Estimates for ideal, clean interfaces

compound & method & ideal work of separation (W_sep) [J m⁻²] \\
\hline
P-6m2 TaN (10-10) on Im-3m Nb (110) & estimated r²SCAN+rVV10 & 3.87 \\
I41/amd Sn (100) on Pm-3m CoGa (110) & estimated r²SCAN+rVV10 & 1.67 \\